Neural-network predictions for materials that may not exist

According to ML-r2SCAN, LiAlF4 (space group I41/a) has an estimated energy gap of 7.71 eV. According to ML-r2SCAN+rVV10 with HSE06 band edges, BPO4 (100) on SnO2 (110) has a VBO (BPO4 relative to SnO2) of -1.58 eV.